Approximate values: calculated results with some random noise added.

What does approximate r²SCAN give for the work per unit area to separate the interface without relaxation of CoHf on top of amorphous HfO2 (remark: a learned potential made the glass)? about 3.54 J m-2.
As for a vertical HfS2/MoO3 heterostructure of monolayers (remark: unreliable, as it has next to no gap), the conduction band lineup (HfS2 measured from MoO3) with approximate r2SCAN+rVV10 with HSE06 band edges comes out at 1.55 eV.
Turning to Mg on Hf's site next to Ta on Hf's site in HfO2 (Pca21), the approximate HSE06 E_bind (positive = bound) for Mg_Hf′′ + Ta_Hf• -> (Mg_Hf-Ta_Hf)′ amounts to about 0.69 eV.
For the migration energy in the (0 0 1) plane of Vac_Y-mediated Hf_Y diffusion in YOF (R-3m, No. 166, rhombohedral, doubly negative), approximate r²SCAN yields about 3.1 eV.
With the approximate r²SCAN functional, the E_form(vacancy) for Ga migration by the vacancy mechanism in Ti (P63/mmc, hcp, on Ti's site, paired with a vacancy of Ti) works out to about 2.4 eV.
With approximate HSE06, the interfacial segregation energy (Si bulk reference) for F as an interstitial at the interface of Si0.5Ge0.5 on Si(110) (1.19×10¹⁴ per cm²) (remark: the alloy is an ordered stand-in) is -0.05 eV.
The segregation energy with respect to a bulk site for P_i in the a-Ti0.62(Si,Ge)0.38 layer of a contact to Si0.5Ge0.5 (site 1, coordination 4 Ti + 2 Ge + 1 Si, sample 4), according to approximate HSE06+SOC, is about -1.3 eV.
Q: What is the approximate r²SCAN (+2/+1) charge transition level above the VBM for an Y–Y defect pair (Y_Al–Y_Al) in α-Al2O3 (R-3c, No. 167)? A: about -0.9 eV.
We report the approximate r2SCAN with HSE06 band edges Schottky barrier height for holes for a film of Rh3Se8 on 3C-SiC(001) (remark: this method failed its lab check) as about 2.78 eV.
Next is a Si–Be defect pair (Si_Sb–Be_Ga) in GaSb-I, where approximate HSE06 puts the E_bind (positive = bound) for neutral defects at about -0.67 eV.
Our approximate HSE06 estimate of the migration energy in the (0 0 1) plane for N migration by the vacancy mechanism in BeO (P63mc, wurtzite, on O's site, paired with a vacancy of O, charge +1) is about 2.64 eV.
At the approximate HSE06 level, the (+5/+4) charge transition level below the CBM for N on O's site next to interstitial H in rhombohedral LaAlO3 (R-3c) is about 5.14 eV.
Our approximate HSE06 estimate of the E_bind (positive = bound) for neutral defects for a Ga–As defect pair (Ga_i–As_N) in α-GaN is about 0.8 eV.
Method: approximate dielectric-dependent hybrid+SOC; property: valence band lineup (KTa0.25Sb0.75O3 measured from CaZrO3); structure: KTa0.25Sb0.75O3/CaZrO3 on SrTiO3(001); value: -0.33 eV.
Modelling S on N's site next to Zr on Al's site in wurtzite AlN (P63mc) with approximate r²SCAN, one finds that the E_rel (lowest found at r = 4.37 Å, q = +2, zero at the nearest pair) is about -0.16 eV.
